{"compound": "tetragonal TaTi₄CoBN₂", "space_group": "P4̄2m", "method": "ML-r2SCAN", "elastic shear modulus [GPa]": 142}
{"compound": "monoclinic Ti₄NbMo", "space_group": "C2/m", "method": "ML-r2SCAN", "ΔHf [eV/atom]": -0.01}
{"compound": "monoclinic V₄BTe₅", "space_group": "C2/m", "method": "ML-r2SCAN", "plasma frequency ωp [eV]": 1.25}
{"compound": "tetragonal Zn₅In₄Al₄S₁₇", "space_group": "I4̄", "method": "ML-r²SCAN+rVV10", "elastic shear modulus [GPa]": 26.4}